# ML estimates for known or invented materials (not first-principles results)

tetragonal Ca2AlGe2 (P4/mbm, tetragonal) was studied in ML-r2SCAN, where its interband ε2 (5 eV) equals 6.54.
Within ML-r²SCAN+rVV10, monoclinic NbPd2TeSe2 (P21/m, monoclinic) is found to have an interband ε2 (5 eV) of 6.83.
Within ML-r2SCAN, YInNiRh (F-43m) is found to have an interband ε2 (5 eV) of 8.7.
hexagonal Rb3Co5BeAs6 (P6222, hexagonal) was studied in ML-r2SCAN, where its interband ε2 (5 eV) equals 6.34.
tetragonal Ba3ZnC (P-4, tetragonal) was studied in ML-r2SCAN, where its interband ε2 (5 eV) equals 2.75.
hexagonal LaYPt4Al2 (P-6m2, hexagonal) was studied in ML-r2SCAN, where its interband ε2 (5 eV) equals 7.42.
Within ML-r2SCAN, hexagonal Mo4InSnC2 (P-6m2, hexagonal) is found to have an interband ε2 (5 eV) of 12.6.
Within ML-r2SCAN, ScNi4Zn8 (I4/mmm) is found to have an interband ε2 (5 eV) of 6.20.
Within ML-r2SCAN, tetragonal Al2YMg5 (I4/mmm, tetragonal) is found to have an interband ε2 (5 eV) of 2.72.
Within ML-r2SCAN, tetragonal LaNi2Al4Si (P4/nmm, tetragonal) is found to have an interband ε2 (5 eV) of 9.6.
orthorhombic Hf9Al5Zn15Fe6Au10 (Imm2, orthorhombic) was studied in ML-r2SCAN, where its interband ε2 (5 eV) equals 8.7.
Within ML-r2SCAN, tetragonal Sn4Ni3Zn (P4/mmm, tetragonal) is found to have an interband ε2 (5 eV) of 9.0.